Machine-learning estimates, not calculations

According to ML-estimated r2SCAN+rVV10, Fm-3m NaCl(110) on P-4m2 AlGaAs2(100) [zincblende (110)] has a W_sep of 0.87 J/m². At the ML-estimated r2SCAN+rVV10 level, a D8m V₅Si₃(100)/cubic NaBr(100) stack (remark: this method failed a lab check: work of separation) shows a W_sep of 0.68 J/m². According to ML-estimated r2SCAN+rVV10, Fm-3m LaH2(110) on Im-3m W(110) has a W_sep of 1.89 J/m². According to ML-estimated r2SCAN+rVV10, an orthorhombic Nb₂C(100)/tetragonal TiAl₃(112) stack has a W_sep of 3.25 J/m². According to ML-estimated r2SCAN+rVV10, a tetragonal Sn(110)/zircon-type HfSiO₄(100) stack (remark: this method failed a lab check: work of separation) has a W_sep of 0.58 J/m². According to ML-estimated r2SCAN+rVV10, I4/mcm W2B(101) on P-31m Ta2N(11-2-1) has a W_sep of 4.87 J/m². At the ML-estimated r2SCAN+rVV10 level, a B2 TbMg(100)/SiO₂(101) (P4₃2₁2) stack (remark: this method failed a lab check: work of separation) shows a W_sep of 3.16 J/m². At the ML-estimated r2SCAN+rVV10 level, a tetragonal Ba₂OTe(001)/tetragonal Zr₃GeO₈(001) stack shows a W_sep of 0.65 J/m². At the ML-estimated r2SCAN+rVV10 level, a rhombohedral BiI₃(011̄2)/orthorhombic RuGa₂(010) stack shows a W_sep of 1.02 J/m². At the ML-estimated r2SCAN+rVV10 level, Pm-3n Nb3Pt(110) on Pm-3m YPd3(111) shows a W_sep of 3.64 J/m². According to ML-estimated r2SCAN+rVV10, a cubic LaRu₂(110)/hexagonal Ta₂GaC(0001) stack has a W_sep of 4.72 J/m². At the ML-estimated r2SCAN+rVV10 level, an A15 Cr₃Si(100)/SiC(100) (F4̄3m) stack (remark: this method failed a lab check: work of separation) shows a W_sep of 5.71 J/m².